Crystal; Space group; Case; Method; Remark; Result
CuAu(101) on MgF2(100) (rutile structure); -; -; ML-r2SCAN+rVV10; this method failed a lab check; W_sep 0.34 J/m2
BaSc₂S₃; P3̄m1; -; ML-r2SCAN+rVV10; without LO-TO splitting; highest-frequency Γ mode without LO–TO splitting 345 cm-1
ZrN (zirconium(III) nitride); Fm3̄m; (110) face; ML-DFT (r2SCAN); -; work function φ 2.60 eV
interface between YIr₂ and Si(001), with segregated Sr; -; -; ML-DFT (r2SCAN); -; specific interfacial energy -0.24 J/m2
Zn0.4375Mg0.5625S/Ge on GaAs(001); -; -; ML-HSE06 + SOC; this method failed a lab check; VBO (Zn₀.₄₃₇₅Mg₀.₅₆₂₅S relative to Ge) -2.36 eV
Al₃Co₅AgSn₂Au₂; Pm; -; ML-DFT (r2SCAN); -; electron-phonon resistivity at 300 K 27.6 μΩ cm
Gd₃GaO₆(110) with an In(001) overlayer; -; -; ML-r2SCAN+rVV10 with HSE06 band edges; "this method failed a lab check; 4f levels left out"; n-type Schottky barrier height 1.82 eV
AuRuAlFe; P4mm; -; ML-DFT (r2SCAN); -; formation energy from the elements -0.30 eV atom⁻¹
SrNiGe₃; Cmcm; -; ML-DFT (r2SCAN); -; Drude plasma energy ħΩ_p 4.39 eV
C10Br16GeO10; P-1; -; ML-r2SCAN+U+rVV10; -; estimated band gap Eg 3.01 eV
Ba₂CaGe₃O₉; P1; -; ML-DFT (r2SCAN); -; G-modulus 30.0 GPa
ZnIn₄O₇; C2/c; -; ML-DFT (r2SCAN); -; mean κ_lat at room temperature with no phonon–isotope scattering (r2SCAN phonon BTE) 2.95 W m⁻¹ K⁻¹
SiO₂/HfO₂ (amorphous, oxide dipole layer with Po/Ra = 50/50); -; -; ML-DFT (r2SCAN); "a learned potential made the glass; this method failed a lab check; the HfO2 is largely crystalline"; shift in threshold voltage -1.317 V
C₁₀H₁₁As₃OS; P1̄; -; ML-r2SCAN+rVV10; -; me* 3.2 m_0
AuBe2GaSe4; I-42m; at 300 K; ML-DFT (r2SCAN); -; lattice thermal conductivity κ_pure of isotopically pure material 2.94 W m⁻¹ K⁻¹
CdSr₂F₆; I4̄m2; -; ML-r2SCAN+U; -; formation energy from the elements -3.62 eV atom⁻¹